Rough figures, taken from calculations and perturbed at random

{"formula": "β-Ga2O3", "case": "nearest-neighbor pair of Ti in place of one Ga atom and C on the O site", "xc": "approximate HSE06", "energy lowering upon pairing, C_O(-1) + Ti_Ga(0) → C_O–Ti_Ga(-1) [eV]": 0.8}
{"formula": "HfZrO4", "sg": "Pc", "case": "nearest-neighbour configuration of a single Ta atom replacing Hf and one H atom in an interstitial position, an ordered alloy", "xc": "approximate HSE06", "binding energy (positive if they attract) (Fermi level at the host's own trapped hole's level) [eV]": -0.14}
{"formula": "α-Al2O3", "case": "F at an O site next to a Mg_Al substitution", "xc": "approximate HSE06", "binding energy (positive if they attract) (F_O(+1) + Mg_Al(0) → F_O–Mg_Al(+1)) [eV]": 0.2}
{"formula": "baddeleyite (ZrO2)", "case": "La_Zr substitutional defect in the first coordination shell of Sc substituting for Zr", "xc": "approximate HSE06", "remark": "the host may rearrange around La_Zr–Sc_Zr(0)", "reaction energy gain for La_Zr(0) + Sc_Zr(0) → La_Zr–Sc_Zr(0) [eV]": 1.5}
{"formula": "low quartz (SiO2)", "case": "C at a Si site paired with a vacant O site", "xc": "approximate HSE06", "remark": "C_Si–v_O(+2) may not be converged", "binding energy with the Fermi level at the valence band's top [eV]": 2.11}
{"formula": "silicon", "case": "B_Si-Sn_Si complex", "xc": "approximate HSE06", "pair binding energy for a Fermi level at mid-gap [eV]": 0.29}
{"formula": "hafnon (HfSiO4)", "case": "single B atom replacing Si immediately neighbouring interstitial H", "xc": "approximate HSE06", "pair binding energy at total charge 0 [eV]": 0.5}
{"formula": "tetragonal SrTiO3", "case": "nearest-neighbor pair of an O vacancy and substitutional Mg on the Ti sublattice", "xc": "approximate HSE06", "remark": "sensitive to the host's soft mode; the perfect host can distort, which the reference lacks; the host may rearrange around Mg_Ti(0)", "binding energy (positive if they attract) (between neutral defects) [eV]": 5.58}